amorphous Si80Al10Ta10 oxide | ML-r²SCAN (remark: a learned potential made the glass) | predicted gap with tail states 4.1 eV